Surrogate-model predictions

surrogate r2SCAN+rVV10 gives a Mo₂N(001)/Pd₂B(010) stack a work per unit area to separate the interface into two free surfaces of 2.73 J m-2. surrogate r2SCAN+rVV10 predicts that R-3m CuFeO2(01-12) on Cmcm SnSe(010) has a work per unit area to separate the interface into two free surfaces of 0.65 J m-2. surrogate r2SCAN+rVV10 predicts that a ScB₂(11-20)/PtSi(011) stack has a work per unit area to separate the interface into two free surfaces of 4.17 J m-2. surrogate r2SCAN+rVV10 predicts that a fcc Co(111)/HfSe₃(001) stack (remark: this method failed a lab check: work of separation) has a work per unit area to separate the interface into two free surfaces of 1.5 J m-2. surrogate r2SCAN+rVV10 gives an Al(111)/Bi₂Te₃(0001) stack (remark: this method failed a lab check: work of separation) a work per unit area to separate the interface into two free surfaces of 0.49 J m-2. surrogate r2SCAN+rVV10 predicts that a LiGa(111)/MgO(100) stack (remark: this method failed a lab check: work of separation) has a work per unit area to separate the interface into two free surfaces of 0.7 J m-2. surrogate r2SCAN+rVV10 gives a hexagonal C(0001)/YGe(001) stack a work per unit area to separate the interface into two free surfaces of 0.57 J m-2. surrogate r2SCAN+rVV10 gives Sn(100) on CaTiO₃(001) (orthorhombic perovskite type) (remark: this method failed a lab check: a work of adhesion's change between two substrates) a reversible work per unit area to separate the interface into two free surfaces of 0.55 J m-2. surrogate r2SCAN+rVV10 predicts that a CaWO₄(101)/SrN₆(113) stack has a work per unit area to separate the interface into two free surfaces of 0.77 J m-2. surrogate r2SCAN+rVV10 gives an Yb(100)/MgCO₃(10-14) stack (remark: this method failed a lab check: work of separation) a work per unit area to separate the interface into two free surfaces of 0.67 J m-2. surrogate r2SCAN+rVV10 gives V(110) on TiAl-ended Ti3AlN(111) (antiperovskite structure) (remark: this method has passed no lab check, and failed one on pairs that react) a reversible work per unit area to separate the interface into two free surfaces of 4.95 J m-2. surrogate r2SCAN+rVV10 gives a LaRu₂(110)/AlGaAs₂(100) [zincblende (110)] stack (remark: this method failed a lab check: work of separation) a work per unit area to separate the interface into two free surfaces of 2.43 J m-2. surrogate r2SCAN+rVV10 gives Fd-3m PrPt2(111) on P63/mmc Ta2GaC(0001) a work per unit area to separate the interface into two free surfaces of 3.89 J m-2. surrogate r2SCAN+rVV10 gives a Pt(111)/LaCuOSe(101) stack (remark: this method failed a lab check: work of separation) a work per unit area to separate the interface into two free surfaces of 1.66 J m-2. surrogate r2SCAN+rVV10 predicts that a CuAu(110)/Bi(0001) stack has a work per unit area to separate the interface into two free surfaces of 1.16 J m-2. surrogate r2SCAN+rVV10 gives a Sr₃SnO(100)/YMg(100) stack a work per unit area to separate the interface into two free surfaces of 1.48 J m-2. surrogate r2SCAN+rVV10 predicts that P-31m Ta2N(0001) on Fm-3m Co2FeAl(111) has a work per unit area to separate the interface into two free surfaces of 5.51 J m-2. surrogate r2SCAN+rVV10 gives a HoTl(111)/TaN(10-10) (P-62m) stack a work per unit area to separate the interface into two free surfaces of 3.51 J m-2. surrogate r2SCAN+rVV10 gives Ni(001) on Zr-terminated ZrB₂(0001) (aluminium diboride type) (remark: this method has passed no lab check, and failed one on pairs that react) a reversible work per unit area to separate the interface into two free surfaces of 5.08 J m-2. surrogate r2SCAN+rVV10 predicts that Fm-3m Pd(100) on Pnma BaCl2(001) (remark: this method failed a lab check: work of separation) has a work per unit area to separate the interface into two free surfaces of 0.81 J m-2. surrogate r2SCAN+rVV10 predicts that Ni(001) on Ta2C(01−12) (anti-CdI2 structure) (remark: this method has passed no lab check, and failed one on pairs that react) has a reversible work per unit area to separate the interface into two free surfaces of 4.39 J m-2. surrogate r2SCAN+rVV10 gives a hexagonal BN(0001)/MgPSe₃(0001) stack a work per unit area to separate the interface into two free surfaces of 0.32 J m-2. surrogate r2SCAN+rVV10 predicts that a NbIr₃(100)/Nb₂Se(001) stack has a work per unit area to separate the interface into two free surfaces of 2.78 J m-2. surrogate r2SCAN+rVV10 predicts that a Ti₄O₅(001)/TaRu(101) stack has a work per unit area to separate the interface into two free surfaces of 3.1 J m-2.